Surrogate-model predictions

At the surrogate r2SCAN+rVV10 level, Fd-3m C(111) on Cmcm InVO4(010) shows an ideal work of separation (W_sep) of 2.3 J/m2.